Surrogate-model predictions

Crystal; Symmetry; Case; Theory; Remark; Result
monoclinic HfO2; P21/c; interstitial Cu atom and one Nb atom in place of a host Hf atom on neighbouring sites; ML-HSE06; shallow levels aren't counted; +3/+2 ionization level above the VBM 2.08 eV
cubic Sc2O3; Ia-3; complex formed by silver substituting for scandium and vanadium at an interstitial site; ML-DFT-HSE06; shallow levels aren't counted; (+1/0) charge transition level above the VBM 3.12 eV
HfZrO4; Pc; 1NN complex of a single Na interstitial with the Se_O substitutional defect, an ordered alloy; ML-predicted HSE06; shallow levels aren't counted; ε(+7/+5) above the valence band maximum 0.61 eV
hafnon, HfSiO4; -; complex of scandium replacing a silicon atom and interstitial cobalt; estimated HSE06; shallow levels aren't counted; ε(+2/+1) above the valence band maximum 1.54 eV
cubic Y2O3; -; N atom at an interstitial site beside Li at an Y site; surrogate HSE06; shallow levels aren't counted; 0/-1 thermodynamic level (from VBM) 2.6 eV
sapphire (Al2O3); -; Mg_Al substitution paired with a Sc atom occupying an Al site; ML-HSE06; shallow levels aren't counted; +1/0 thermodynamic level (from VBM) 0.34 eV
BN; F-43m; Ge replacing a B atom next to a Re_B substitution; surrogate HSE06; shallow levels aren't counted; thermodynamic charge transition level (0/-1) from the valence band 5.04 eV
α-quartz SiO2; P3221; single Sn atom replacing Si immediately neighbouring a single Sn atom replacing Si; ML-estimated HSE06; shallow levels aren't counted; ε(+1/0) above the valence band maximum 0.06 eV
sphalerite-type CdTe; -; extra, interstitial Mn atom beside a Mg atom occupying a Cd site; ML-HSE06; shallow levels aren't counted; transition level above valence band (+2/+1) 0.37 eV
monoclinic ZrO2; P21/c; complex of Li in place of one Zr atom and interstitial Be; ML-HSE06; shallow levels aren't counted; +1/-1 charge-state transition energy above the VBM 1.17 eV
4H-SiC; -; B on Si's site next to N on Si's site; ML-predicted HSE06; shallow levels aren't counted; transition level above valence band (+1/0) 0.01 eV
orthorhombic Si2N2O; -; complex of K at a Si site and an extra, interstitial H atom; estimated HSE06; shallow levels aren't counted; 0/-1 level relative to the VBM 2 eV
wurtzite AlN; P63mc; nearest-neighbour configuration of a single Ag atom replacing Al and substitutional S on the N site; ML-estimated HSE06; shallow levels aren't counted; +1/0 charge-state transition energy above the VBM 0.72 eV
quartz-type GeO2; -; H interstitial in the first coordination shell of Ca substituting for Ge; ML-HSE06; shallow levels aren't counted; +2/+1 charge-state transition energy above the VBM 0.36 eV
cubic diamond (C); -; Be_C-F_C complex; surrogate HSE06; shallow levels aren't counted; transition level above valence band (0/-1) 2.12 eV
rhombohedral LaAlO3; R-3c; K substituting for La directly beside Hf on the Al sublattice; estimated HSE06; shallow levels aren't counted; transition level above valence band (0/-1) 0.37 eV
β-Ga2O3; -; interstitial Cu next to interstitial Mn; ML-predicted HSE06; shallow levels aren't counted; +5/+4 charge-state transition energy above the VBM 0.91 eV
zinc-blende GaAs; -; hafnium substituting for gallium beside fluorine replacing an arsenic atom; estimated HSE06; shallow levels aren't counted; energy of the +3/+1 transition above the valence band top 0.25 eV
diamond cubic Si; Fd-3m; Ni_i interstitial beside F on the Si site; ML-HSE06; shallow levels aren't counted; transition level above valence band (0/-1) 0.81 eV
cubic CaF2; -; single P atom replacing Ca next to one Cl atom in an interstitial position; surrogate HSE06; shallow levels aren't counted; position of the +3/+2 level above the VBM 1.97 eV
diamond-cubic Ge; -; O replacing a Ge atom paired with a H interstitial; estimated HSE06; shallow levels aren't counted; transition level for +1/-1 relative to the VBM 0.53 eV
rutile SnO2; P42/mnm; single Cu interstitial as a nearest neighbour of the V_Sn defect; surrogate HSE06; shallow levels aren't counted; transition level above valence band (-1/-2) 2.43 eV
wurtzite ZnO; P6_3mc, hexagonal; lanthanum dopant on a zinc site adjacent to a vanadium interstitial defect; estimated HSE06; shallow levels aren't counted; transition level above valence band (+1/0) 2.53 eV
wurtzite GaN; P63mc; Na_Ga-Sn_Ga complex; ML-predicted HSE06; shallow levels aren't counted; E(+1/0) − E_VBM 0.26 eV